| Formula | Functional | Remark | Formation energy per atom [eV atom⁻¹] |
|---|---|---|---|
| glassy MgO-Al2O3 (molar ratio 77.3:22.7) | ML-r²SCAN | a learned potential made the glass | -2.91 |
| glassy Te55As35S10 | ML-r2SCAN+D3 | a learned potential made the glass | 0.09 |